Estimated by a model fitted to DFT

Calculations on a PaAs(100)/TiTc(100) stack with ML-predicted r2SCAN+rVV10 yield a work of separation per unit area of 4.37 J/m^2.

Calculations on a ScPt3(111)/Na3P(0001) stack with ML-predicted r2SCAN+rVV10 (remark: this method failed a lab check: work of separation) yield a work of separation per unit area of 0.97 J/m^2.